Estimates for ideal, clean interfaces

## C2/m HgCdO2(100) on Fm-3m Li2Te(110)
ML-r²SCAN+rVV10 results
W_sep: 0.9 J/m2

## post-perovskite CaPtO3(011)/cubic CdSe(100)
ML-r²SCAN+rVV10 results
W_sep: 1.18 J/m2

## cubic TiRu(110)/cubic Fe(110)
ML-r²SCAN+rVV10 results
W_sep: 4.65 J/m2

## rutile-type RuO2(110)/tetragonal RbAlF4(100)
ML-r²SCAN+rVV10 results
remark: this method failed a lab check: work of separation
W_sep: 0.76 J/m2

## P-3m1 PtSe2(0001) on I4/mcm RbN3(001)
ML-r²SCAN+rVV10 results
remark: this method failed a lab check: work of separation
W_sep: 0.21 J/m2

## C2/m Nb2Se(001) on P21/m NbSe3(001)
ML-r²SCAN+rVV10 results
W_sep: 0.75 J/m2

## trigonal SrSb2O6(10-11)/cubic Ge(111)
ML-r²SCAN+rVV10 results
W_sep: 1.47 J/m2

## F-43m BN(110) on P42/nmc HfO2(001)
ML-r²SCAN+rVV10 results
W_sep: 1.47 J/m2

## TiO2(112) (I4_1/amd)/orthorhombic CoAsS(010)
ML-r²SCAN+rVV10 results
W_sep: 0.97 J/m2

## trigonal MgAl2C2(10-11)/tetragonal CuGaSe2(110)
ML-r²SCAN+rVV10 results
W_sep: 0.78 J/m2

## orthorhombic SrSnO3(001)/orthorhombic LaGaO3(100)
ML-r²SCAN+rVV10 results
W_sep: 3.06 J/m2

## hexagonal close-packed Lu(10-10)/tetragonal Ba4As2O(001)
ML-r²SCAN+rVV10 results
remark: this method failed a lab check: work of separation
W_sep: 1.23 J/m2

## I4/mmm In(101) on Fm-3m PbS(111)
ML-r²SCAN+rVV10 results
remark: this method failed a lab check: work of separation
W_sep: 0.62 J/m2

## cubic TiIr3(100)/hexagonal CuS(0001)
ML-r²SCAN+rVV10 results
W_sep: 3.36 J/m2

## cubic CdTe(110)/α-SrTa2O6(001)
ML-r²SCAN+rVV10 results
W_sep: 0.4 J/m2

## tetragonal MnPd(110)/cubic InSb(110)
ML-r²SCAN+rVV10 results
remark: this method failed a lab check: work of separation
W_sep: 1.86 J/m2

## Pt(001) on top of Li2CO3(001) (zabuyelite structure)
ML-r²SCAN+rVV10 results
remark: this method failed a lab check: a work of adhesion's change between two substrates
W_sep: 0.53 J/m2

## tetragonal YB4(100)/trigonal Ta2C(0001)
ML-r²SCAN+rVV10 results
W_sep: 3.12 J/m2

## CrB-type TaB(001)/hexagonal ZrB2(10-11)
ML-r²SCAN+rVV10 results
W_sep: 7.14 J/m2

## cubic NaCl(110)/cubic InSb(110)
ML-r²SCAN+rVV10 results
W_sep: 0.22 J/m2

## fluorite-type PtIn2(111)/AlB2-type ThNi2(0001)
ML-r²SCAN+rVV10 results
W_sep: 2.56 J/m2

## body-centered cubic Nb(110)/tetragonal Ba2ZrO4(001)
ML-r²SCAN+rVV10 results
remark: this method failed a lab check: work of separation
W_sep: 1.05 J/m2

## Pm-3m Cu3Au(100) on Pnma YF3(010)
ML-r²SCAN+rVV10 results
remark: this method failed a lab check: work of separation
W_sep: 0.44 J/m2

## orthorhombic Cr3C2(001)/cubic SrTiO3(110)
ML-r²SCAN+rVV10 results
remark: this method failed a lab check: work of separation
W_sep: 2.14 J/m2